| Crystal | Space group | Functional | Result |
|---|---|---|---|
| Y2ZrAlAs | P4/mmm, #123 | ML-r²SCAN | transverse sound velocity 3.0 km s⁻¹ |
| LuAlSi2 | Cmcm, #63 | ML-r²SCAN | universal anisotropy index A^U 0.5 |
| K3Nb4Sb3Ru3S11 | P21/m, #11 | ML-r²SCAN | saturation magnetization 0.01 T |
| Ba5Sr6Y6Cu8Pt4 | I4/mmm, #139 | ML-r²SCAN | ε2^inter(2 eV) 10 |
| Hf4Ta2Pt | P-1, #2 | ML-r²SCAN | ħω_p,min 2.8 eV |
| SrMgCu4 | P-6m2, #187 | ML-r²SCAN | ε2^inter(0.5 eV) 86 |
| MnZn4Co7Ru4C4 | P4/mmm, #123 | ML-r²SCAN | maximum plasma frequency 2.9 eV |
| CrP4 (chromium tetraphosphide) | Cc, #9 | ML-r²SCAN | vibrational Helmholtz free energy at 600 K -50 meV atom⁻¹ |